Rough figures, taken from calculations and perturbed at random

approximate HSE06 predicts that Ca on Hf's site next to a vacancy of O in monoclinic HfO2 (P21/c) has a thermodynamic -1/-2 level above the valence band of 4.97 eV.